Learned estimates of DFT results (not calculations)

MgMn3FeCo3Ni16(1 1 2) [C2/m, no. 12] by ML-r²SCAN -> surface energy 2.15 J/m2
La2IrPdAg(0 0 1) [P4/nmm, no. 129] by ML-r²SCAN -> surface energy 0.74 J/m2
LiBiSeS(11-20) [R3m, no. 160] by ML-r2SCAN+rVV10 -> surface energy 0.59 J/m2
BaMg15Te8S8(1 0 0) [C2, no. 5] by ML-r²SCAN -> surface energy 0.47 J/m2
CdZn4BeTe6(1 1 0) [P-42_1m, no. 113] by ML-r2SCAN+rVV10 -> surface energy 0.41 J/m2
Ni5BeB2(1 1 0) [I4/mcm, no. 140] by ML-r²SCAN -> surface energy 2.56 J/m2
KNaPbO3 [P21/m], (110) surface by ML-r2SCAN+rVV10 -> surface energy 0.63 J/m2
Sc3Mn2Ga9 [Immm], (011) surface by ML-r²SCAN -> surface energy 1.17 J/m2
Pd7AuSe2(1 1 0) [I4/mmm, no. 139] by ML-r2SCAN+rVV10 -> surface energy 1.30 J/m2
Rb3Zn2F7(1 0 1) [I4/mmm, no. 139] by ML-r²SCAN -> surface energy 0.44 J/m2
Ni6RuS2O2(1 0 -1) [Cm, no. 8] by ML-r²SCAN -> surface energy 0.76 J/m2
Cs3Bi2V3O12(0001) [R3c, no. 161] by ML-r²SCAN -> surface energy 0.26 J/m2
Ba2Ca3Ge3(1 0 1) [Pbam, no. 55] by ML-r²SCAN -> surface energy 0.62 J/m2
ordered VSb0.5P0.5(10-11) [P6_3/mmc, no. 194] by ML-r²SCAN -> surface energy 1.32 J/m2
Hg2Cd2ZnTe5(1110) [I-4m2, no. 119] by ML-r2SCAN+rVV10 -> surface energy 0.34 J/m2
Sc4Co9Ni2Ge9(10-12) [P6_3/mmc, no. 194] by ML-r²SCAN -> surface energy 1.67 J/m2